Neural-network predictions for materials that may not exist (not simulated directly).

We ran ML-DD-r2SCANH with spin-orbit coupling on Cs2Lu2Bi2W5O22 (space group P-3m1, trigonal) and found that its predicted VBM–CBM gap is 6.10 eV.